## Mo with Br in solid solution (450 K)
ML-r²SCAN results
Gibbs energy of GB segregation: -1.80 eV

## cubic HfS2 [Fd-3m], Co on the Hf site, growth conditions most conducive to defect formation
ML-r2SCAN with HSE06 band edges results
remark: further charges may be stable
E_form (E_F at midgap): 1.70 eV

## In0.5625Ga0.4375As/Cd0.4375Mg0.5625S0.6875Se0.3125 on Si0.375Ge0.625(001)
ML-HSE06 with spin–orbit coupling results
remark: this method failed a lab check
barrier height for electrons going from In0.5625Ga0.4375As to Cd0.4375Mg0.5625S0.6875Se0.3125: 0.38 eV

## tetragonal TcFeGa2 [P4/mmm], (111) surface
ML-RPBE results
E_ads(C) from RPBE: 2.30 eV

## Re [P63/mmc], dilute Ti solute
ML-r²SCAN results
E_sol relative to the pure solute element: -0.52 eV

## orthorhombic ZnSc2S4 [Pnma], (100) surface, from the bulk band edges
ML-HSE06 results
ionization potential: 6.94 eV

## monoclinic SrGeAs2 [C2/c]
ML-r2SCAN+rVV10 results
average linear thermal expansivity at room temperature: 13.2 ppm/K

## RuGa/Si(111) Schottky contact, with Al segregated at the interface
ML-r2SCAN with HSE06 band edges results
remark: this method failed a lab check
Schottky barrier to the conduction band: 0.65 eV